Estimates, from a fitted model

# ML-estimated formation enthalpy [eV per atom]
TaCo2C3 is -0.16
CuBi3S3I3Br2 is -0.43
NiW6O13 is -1.9
LiMnO is -1.7
SbFeO3 is -1.6
Ba5I3 is -1.4
Ge3Rh is -0.25
Mn3In is -0.04